At the ML-r2SCAN meta-GGA level, TaRuPtMg (F-43m) shows an electrical resistivity times electron MFP of 12.1 ×10⁻¹⁶ Ω m².
According to ML-r2SCAN meta-GGA, Cu$_3$MnSc$_4$S$_6$ (P3m1) has an electrical resistivity times electron MFP of 54.1 ×10⁻¹⁶ Ω m².
At the ML-r2SCAN meta-GGA level, Rh$_3$Ni$_2$Ca (P6/mmm) shows an electrical resistivity times electron MFP of 8.8 ×10⁻¹⁶ Ω m².
At the ML-r2SCAN meta-GGA level, Ir$_2$Sc$_2$Y (I4/mmm) shows an electrical resistivity times electron MFP of 18.1 ×10⁻¹⁶ Ω m².
According to ML-r2SCAN meta-GGA, Sn$_4$PtCo$_3$Ga$_2$ (P$\bar{4}$m2) has an electrical resistivity times electron MFP of 20.1 ×10⁻¹⁶ Ω m².
According to ML-r2SCAN meta-GGA, Ni$_9$V$_5$BaSb$_{14}$ (P$\bar{6}$2m) has an electrical resistivity times electron MFP of 40.8 ×10⁻¹⁶ Ω m².
According to ML-r2SCAN meta-GGA, Ru$_4$Ti$_5$Hf (P4/mmm) has an electrical resistivity times electron MFP of 18.1 ×10⁻¹⁶ Ω m².
According to ML-r2SCAN meta-GGA, Mn$_8$W$_3$As (Pm$\bar{3}$m) has an electrical resistivity times electron MFP of 23.9 ×10⁻¹⁶ Ω m².